Estimates from a network trained on simulations for real and hypothetical materials (not simulated directly)

cubic Zn12Co2Bi4Rh5 in Im-3m, pair of Zn_Rh and Rh_Zn antisite defects, charge: 0 by ML-r2SCAN meta-GGA → swap energy ΔE_swap for two nearby atoms 0.97 eV
orthorhombic HfRuP in Pnma, pair of Hf_Ru and Ru_Hf antisite defects, charge: 0 by ML-r2SCAN meta-GGA → swap energy ΔE_swap for two nearby atoms 2.59 eV
orthorhombic Sc5Zr3 in Pmm2, pair of Sc_Zr and Zr_Sc antisite defects, charge: 0 by ML-r2SCAN meta-GGA → swap energy ΔE_swap for two nearby atoms 0.08 eV
cubic ordered In0.75Al0.25Sb in P-43m, pair of Al_In and In_Al antisite defects, charge: 0 by ML-r2SCAN+rVV10 → swap energy ΔE_swap for two nearby atoms -0.05 eV
hexagonal PdAuAl in P6_3/mmc, pair of Al_Au and Au_Al antisite defects, charge: 0 by ML-r2SCAN meta-GGA → swap energy ΔE_swap for two nearby atoms 1.06 eV
trigonal KNa2 in P-3m1, pair of Na_K and K_Na antisite defects, charge: 0 by ML-r2SCAN meta-GGA → swap energy ΔE_swap for two nearby atoms -0.09 eV
orthorhombic V2Pt in Cmcm, V–Pt exchange defect, charge: 0 by ML-r2SCAN meta-GGA → swap energy ΔE_swap for two nearby atoms 0.80 eV
Mg2HgSe3 in Fdd2, Hg and Mg on each other's sites, charge: 0 by ML-r2SCAN meta-GGA → swap energy ΔE_swap for two nearby atoms 0.04 eV
orthorhombic ordered Sn0.25Si0.75O2 in Immm, pair of Si_Sn and Sn_Si antisite defects, charge: 0 by ML-r2SCAN meta-GGA → swap energy ΔE_swap for two nearby atoms -0.20 eV
rhombohedral MoCoP8 in R-3m, pair of Mo_Co and Co_Mo antisite defects, charge: 0 by ML-r2SCAN meta-GGA → swap energy ΔE_swap for two nearby atoms 3.37 eV
rhombohedral LaPt3 in R-3m, pair of La_Pt and Pt_La antisite defects, charge: 0 by ML-r2SCAN meta-GGA → swap energy ΔE_swap for two nearby atoms 3.53 eV
Co2Ni in I4/mmm, Ni and Co on each other's sites, charge: 0 by ML-r2SCAN meta-GGA → swap energy ΔE_swap for two nearby atoms 0.09 eV